Estimated by a model fitted to DFT

film of Ni3N(0001) (P6322) on SrAgP(0001) (P63/mmc)
functional: estimated r2SCAN+rVV10
remark: this method failed a lab check: work of separation
work of interfacial separation: 2.5 J/m²

film of Rh2P(110) (Fm-3m) on LaAlO3(110) (Pm-3m)
functional: estimated r2SCAN+rVV10
remark: this method failed a lab check: work of separation
work of interfacial separation: 1.37 J/m²

film of Ti3InN(110) (Pm-3m) on SrHfO3(001) (Pnma)
functional: estimated r2SCAN+rVV10
remark: this method failed a lab check: work of separation
work of interfacial separation: 2.56 J/m²

Fddd TiGe2(001) on P63mc CdSe(0001)B
functional: estimated r2SCAN+rVV10
remark: this method failed a lab check: work of separation
work of interfacial separation: 0.92 J/m²

film of TaSe3(001) (P21/m) on ScF3(110) (Pm-3m)
functional: estimated r2SCAN+rVV10
remark: this method failed a lab check: work of separation
work of interfacial separation: 0.25 J/m²

film of TaSi2(10-10) (P6422) on Ti3B4(001) (Immm)
functional: estimated r2SCAN+rVV10
work of interfacial separation: 3.73 J/m²

film of Au(100) (Fm-3m) on Cd(0001) (P63/mmc)
functional: estimated r2SCAN+rVV10
work of interfacial separation: 2 J/m²

Fm-3m ScSe(100) on C2/m As2Te3(100)
functional: estimated r2SCAN+rVV10
remark: this method failed a lab check: work of separation
work of interfacial separation: 0.57 J/m²

I4/mcm Hf2Ge(112) on P-31m Ta2N(0001)
functional: estimated r2SCAN+rVV10
work of interfacial separation: 4.64 J/m²

film of NbRh3(110) (Pm-3m) on LuIr2(110) (Fd-3m)
functional: estimated r2SCAN+rVV10
work of interfacial separation: 5.57 J/m²

I-42d ZnGeAs2(100) on Pm-3m KMgH3(100)
functional: estimated r2SCAN+rVV10
work of interfacial separation: 0.9 J/m²

film of W5Si3(100) (I4/mcm) on Nb2C(100) (Pnma)
functional: estimated r2SCAN+rVV10
work of interfacial separation: 3.31 J/m²

Fm-3m NbN(100) on Pm-3m SrTiO3(110)
functional: estimated r2SCAN+rVV10
remark: this method failed a lab check: work of separation
work of interfacial separation: 1.28 J/m²

Pm-3m SrMg(100) on Immm V3B4(110)
functional: estimated r2SCAN+rVV10
work of interfacial separation: 2.46 J/m²

Pm-3m NdHg(110) on Im-3m W(110)
functional: estimated r2SCAN+rVV10
work of interfacial separation: 2.99 J/m²

film of NbN(100) (Fm-3m) on BaSnO3(100) (Pm-3m)
functional: estimated r2SCAN+rVV10
remark: this method failed a lab check: work of separation
work of interfacial separation: 2.21 J/m²